Compound, Theory, Remark, Formation energy [eV/atom]
"amorphous molybdenum-silicon-carbon-hydrogen (54 at.% Mo, 7 at.% Si, 8 at.% C and 31 at.% H, 1.583 g/cc)", ML-r2SCAN+rVV10, a learned potential made the glass, 0.19